formula	space group	method	α_dir(589 nm) [per μm]
monoclinic HoBiHgO4	No. 12	ML-r2SCAN shifted to the HSE06 gap	0.0
orthorhombic Cs2K3HgGe3S26	No. 38	ML-r2SCAN+rVV10 shifted to the HSE06 gap	0.0